# Machine-learning estimates for real and hypothetical materials

## a-Ge40As60
an ML model of a learned potential results
mass density ρ_m: 4.8 g/cc

## amorphous Pt53Sr33Mg14 oxide
an ML model of a learned potential results
mass density ρ_m: 4.8 g/cc